# A fitted model's guesses for possibly hypothetical materials (not first-principles results)

Rb5FeO4 (P21/c) was studied in ML-r²SCAN+U+rVV10, where its valence-band separation E_v1 − E_v2 within the VBM spin channel equals 0.00 eV.

Within ML-DFT-r2SCAN, MnGeF6 (Fm-3m) is found to have a valence-band separation E_v1 − E_v2 within the VBM spin channel of 0.15 eV.

Fr2MnF6 (Fm-3m) was studied in ML-r²SCAN+U, where its valence-band separation E_v1 − E_v2 within the VBM spin channel equals 0.00 eV.

Within ML-r²SCAN+rVV10, La6In7Cu3P6S33 (P2_1) is found to have a valence-band separation E_v1 − E_v2 within the VBM spin channel of 0.01 eV.

C10H18AuFCuBi4O4 (C2221) was studied in ML-r²SCAN+rVV10, where its valence-band separation E_v1 − E_v2 within the VBM spin channel equals 0.07 eV.

TiCuIn2O6 (R3) was studied in ML-DFT-r2SCAN, where its valence-band separation E_v1 − E_v2 within the VBM spin channel equals 0.19 eV.

Within ML-r²SCAN+rVV10, CePdBr4Cl2 (I4/mcm) is found to have a valence-band separation E_v1 − E_v2 within the VBM spin channel of 0.01 eV.

Within ML-r²SCAN+U, BaLaTi2Co3O10 (C2) is found to have a valence-band separation E_v1 − E_v2 within the VBM spin channel of 0.03 eV.

Within ML-r²SCAN+U+rVV10, Cs2PuI5Cl (Cm) is found to have a valence-band separation E_v1 − E_v2 within the VBM spin channel of 0.05 eV.

Within ML-r²SCAN+U, Ac2CuCoO6 (C2/m) is found to have a valence-band separation E_v1 − E_v2 within the VBM spin channel of 0.12 eV.

Within ML-r²SCAN+U, Li2MnF6 (P4_2/ncm) is found to have a valence-band separation E_v1 − E_v2 within the VBM spin channel of 0.00 eV.

KPuVO6 (P-1) was studied in ML-DFT-r2SCAN, where its valence-band separation E_v1 − E_v2 within the VBM spin channel equals 0.19 eV.

Within ML-DFT-r2SCAN, NaAgNpS3 (Cmcm) is found to have a valence-band separation E_v1 − E_v2 within the VBM spin channel of 0.01 eV.

NiP2Cs5F22 (Fmmm) was studied in ML-DFT-r2SCAN, where its valence-band separation E_v1 − E_v2 within the VBM spin channel equals 0.12 eV.

Within ML-r²SCAN+U, Ni9MnO10 (C2/m) is found to have a valence-band separation E_v1 − E_v2 within the VBM spin channel of 0.08 eV.

Within ML-r²SCAN+U, V5InHg6O17 (C2/m) is found to have a valence-band separation E_v1 − E_v2 within the VBM spin channel of 0.09 eV.

Within ML-r²SCAN+rVV10, Cs2Li2PuSe4 (C2/m) is found to have a valence-band separation E_v1 − E_v2 within the VBM spin channel of 0.11 eV.

OsO(AsO4) (C2/c) was studied in ML-r²SCAN+U, where its valence-band separation E_v1 − E_v2 within the VBM spin channel equals 0.00 eV.

BaRa2Li3Cu3Cl18 (Ama2) was studied in ML-DFT-r2SCAN, where its valence-band separation E_v1 − E_v2 within the VBM spin channel equals 0.01 eV.

Cu5Ca3Sn3Ti5O24 (P1) was studied in ML-r²SCAN+U, where its valence-band separation E_v1 − E_v2 within the VBM spin channel equals 0.03 eV.

Within ML-DFT-r2SCAN, Ca2BiNpO6 (C2/m) is found to have a valence-band separation E_v1 − E_v2 within the VBM spin channel of 0.48 eV.

Na3Ni2AlO6 (C2/m) was studied in ML-r²SCAN+U, where its valence-band separation E_v1 − E_v2 within the VBM spin channel equals 0.19 eV.

Within ML-r²SCAN+U+rVV10, RbCo2SnBr8 (Fmm2) is found to have a valence-band separation E_v1 − E_v2 within the VBM spin channel of 0.17 eV.

Within ML-r²SCAN+U, Li2VO(P2O7) (P2_1/c) is found to have a valence-band separation E_v1 − E_v2 within the VBM spin channel of 0.01 eV.

NiPtO3 (R-3) was studied in ML-r²SCAN+U, where its valence-band separation E_v1 − E_v2 within the VBM spin channel equals 0.00 eV.

Within ML-r²SCAN+U, CoIn2F8 (P-1) is found to have a valence-band separation E_v1 − E_v2 within the VBM spin channel of 0.09 eV.

Within ML-DFT-r2SCAN, Mn2MoF7 (C2) is found to have a valence-band separation E_v1 − E_v2 within the VBM spin channel of 0.10 eV.

Cs2TlCrI6 (Fm-3m) was studied in ML-r²SCAN+U+rVV10, where its valence-band separation E_v1 − E_v2 within the VBM spin channel equals 0.16 eV.

RaCuCo2F8 (P-1) was studied in ML-r²SCAN+U, where its valence-band separation E_v1 − E_v2 within the VBM spin channel equals 0.07 eV.

Ag2HgRuF8 (P2/m) was studied in ML-DFT-r2SCAN, where its valence-band separation E_v1 − E_v2 within the VBM spin channel equals 0.18 eV.

Within ML-r²SCAN+rVV10, Na2CaUSe4 (P2/m) is found to have a valence-band separation E_v1 − E_v2 within the VBM spin channel of 0.31 eV.

C18H24CuN6O6 (P-1) was studied in ML-r²SCAN+rVV10, where its valence-band separation E_v1 − E_v2 within the VBM spin channel equals 0.50 eV.